# Output of a DFT surrogate for possibly hypothetical materials (not simulated directly)

Within ML-r2SCAN, the Al2O3/Cr3Mo interface, with 7 interfacial O atoms per nm² (remark: a learned potential made the glass) is found to have a unrelaxed work of separation of 1.76 J/m².
GeS in P4/nmm was studied in ML-r2SCAN+rVV10, where its predicted band gap equals 0.65 eV.
AgHgSeI in Pna2_1 was studied in ML-r2SCAN+rVV10, where its hole mass equals 1.37 m_e.
Si0.81Sr0.1Mg0.09O1.503N0.205 glass was studied in ML-r2SCAN+rVV10 (remark: a learned potential made the glass), where its Young's modulus equals 82 GPa.
The (103) surface of NiPtCu in P4/nmm was studied in ML-r2SCAN, where its surface energy equals 1.81 J/m2.
Within an ML model of the study of adsorption in HSE06+D4 (starting from r2SCAN's structures), the (110) surface of eta-Mo4Co2C is found to have an adsorption energy of H by HSE06+D4 of -1.06 eV.
V_N in C12H17N3O2 in P-1 was studied in ML-r2SCAN with HSE06 band edges (remark: further charges may be stable), where its transition level above valence band (+1/0) equals 0.98 eV.
Within ML-r2SCAN+rVV10 with HSE06 band edges, F_Se in Sr2BiScSe5 in Cmc2_1 (in the growth that favours it most) (remark: further charges may be stable) is found to have a formation energy with Fermi level in mid gap of 1.11 eV.